monolayer Bi2Se3 on Co(10-10) was studied in ML-r2SCAN+rVV10, where its energy per unit area to separate the interface into unrelaxed slabs equals 3.24 J/m2.

Within ML-r2SCAN+rVV10, Au2LuS4Sc(010) surface (space group Pmc21) is found to have a surface energy γ of 0.48 J/m2.

Ti5Te4 in contact with In2AsP(001) was studied in ML-r2SCAN, where its specific interfacial energy equals 0.11 J/m2.

Fe2GeSn(10-11) surface (space group P3m1) was studied in ML-PBEsol, where its surface energy γ equals 1.27 J/m2.

Within ML-r2SCAN+rVV10, the ZrC(100)/single-layer GaS junction is found to have an energy per unit area to separate the interface into unrelaxed slabs of 0.50 J/m2.

Cl2NiO2U (space group P4mm) was studied in ML-r2SCAN+U, where its estimated band gap equals 1.16 eV.

Within ML-r2SCAN, the point defect V_N^0 in Al4In2N8SnSr (space group P-4) (N-rich limit) is found to have an energy of formation of 2.23 eV.

a GaN channel with an a-La0.9Sm0.1O1.5 dielectric was studied in ML-r2SCAN with hybrid band edges (remark: a learned potential made the glass; this method failed a lab check; 4f levels left out), where its Ec(La0.9Sm0.1O1.5) - Ec(GaN) equals 1.64 eV.